Crystal; Theory; Remark; W_sep [J m-2]
P-4m2 HgCdTe2(100) [zincblende (110)] on Pnma Ca3SiO(100); ML-r²SCAN+rVV10; this method failed a lab check; 1.38
C2/m TaSb2(20-1) on Fm-3m Rb2O(100); ML-r²SCAN+rVV10; this method failed a lab check; 0.57
I4/mcm RbN3(112) on P4/nmm ZrSiS(001); ML-r²SCAN+rVV10; this method failed a lab check; 0.41
Pnma PtGe(001) on Ia-3 Dy2O3(110); ML-r²SCAN+rVV10; this method failed a lab check; 1.43
R-3m KDyS2(10-14) on Pnma SrHfO3(101), coincidence cell 2; ML-r²SCAN+rVV10; this method failed a lab check; 1.63
Fm-3m ScS(100) on I-42d CuInSe2(110); ML-r²SCAN+rVV10; this method failed a lab check; 0.89
P-3m1 BaMg2Bi2(0001) on I-42m Cu2WS4(001); ML-r²SCAN+rVV10; this method failed a lab check; 0.37
P3121 BaZnO2(01-12) on P3221 SiO2(10-10); ML-r²SCAN+rVV10; this method failed a lab check; 3.12
Fd-3m ZrW2(111) on P21/c Pb2O3(10-2); ML-r²SCAN+rVV10; this method failed a lab check; 5.26
Pm-3n W(110) on Fm-3m Ar(100); ML-r²SCAN+rVV10; this method failed a lab check; 0.19
P4/nmm PaAs2(001) on I41/a SrMoO4(001); ML-r²SCAN+rVV10; this method failed a lab check; 0.78
Pnnm PtO2(010) on I4/mmm Bi2O2Se(101); ML-r²SCAN+rVV10; this method failed a lab check; 1.12
P3121 GaPO4(0001) on I-42d ZnGeP2(110); ML-r²SCAN+rVV10; this method failed a lab check; 1.30
Pbcn Mo2C(101) on Cmcm LaRh(010); ML-r²SCAN+rVV10; this method failed a lab check; 2.88
F-43m GaSb(100) on P63mc BeO(10-10); ML-r²SCAN+rVV10; this method failed a lab check; 0.46
Fm-3m Cu(110) on Fm-3m PbTe(100); ML-r²SCAN+rVV10; this method failed a lab check; 1.45